Machine-learning estimates, not calculations

monoclinic hafnium oxide (P2_1/c), interstitial Al diffusion, singly positive; ML-HSE; migration barrier: 2.63 eV
Ga2O3 (C2/m), Pt migration by the interstitial mechanism, β-phase, charge +1; estimated r²SCAN; migration barrier: 0.56 eV
Ru (ruthenium), V_Ru-mediated Y_Ru diffusion; ML-estimated r²SCAN; migration barrier: 2.66 eV
anatase TiO2 (I41/amd), I on O's site next to interstitial Ni; ML-predicted HSE (remark: shallow levels aren't counted); (7+/5+) thermodynamic transition level below the conduction band edge: 3.09 eV
monoclinic zirconia (P2_1/c), Mn substitutional on Zr neighboring a Sr substitutional on Zr; estimated HSE (remark: shallow levels aren't counted); (+/0) thermodynamic transition level above the valence band edge: 0.86 eV
α-alumina (R-3c), S substitutional on O neighboring a S substitutional on O; ML-HSE; association energy for (S_O–S_O)⁴⁺ from S_O²⁺ + S_O²⁺ (energy released on pairing): 0.47 eV
Si (silicon), interstitial Mn neighboring interstitial Ni; estimated HSE; association energy for (Mn_i–Ni_i)⁺ from Mn_i⁺ + Ni_i⁰ (energy released on pairing): 0.32 eV
MgO (magnesium oxide), Nb substitutional on Mg neighboring a Sc substitutional on Mg; ML-predicted HSE; association energy for p-type limit, E_F = E_v (energy released on pairing): -1.26 eV
AlN (aluminum nitride), Mn substitutional on Al neighboring an O substitutional on N; ML-HSE; association energy for (Mn_Al–O_N)⁰ from Mn_Al⁻ + O_N⁺ (energy released on pairing): 1.11 eV
alpha-quartz SiO2 (P3221), Li on Si's site next to interstitial N; ML-estimated HSE; association energy for (Li_Si–N_i)⁴⁻ from Li_Si³⁻ + N_i⁻ (energy released on pairing): -1.68 eV
cuprite cuprous oxide (Pn-3m), interstitial Ti diffusion, net charge +4; ML-r²SCAN; migration barrier: 0.83 eV
bixbyite In2O3 (Ia-3), I on O's site next to a vacancy of In; ML-estimated HSE (remark: shallow levels aren't counted); (3+/2+) thermodynamic transition level above the valence band edge: 0.47 eV
beta-silicon nitride (P6_3/m), Be substitutional on Si neighboring a Lu substitutional on Si; ML-predicted HSE (remark: shallow levels aren't counted); (2-/3-) thermodynamic transition level above the valence band edge: 2.73 eV
3C-silicon carbide (F-43m), interstitial Ti diffusion, doubly positive; surrogate HSE; migration barrier: 2.5 eV
zircon-type hafnium silicate (I4_1/amd), V_O-mediated P_O diffusion, singly positive; ML-r²SCAN; migration barrier: 2.43 eV
Ge (germanium), substitutional In atom neighboring interstitial Fe; ML-predicted HSE; association energy for (In_Ge–Fe_i)⁰ from In_Ge⁻ + Fe_i⁺ (energy released on pairing): 0.45 eV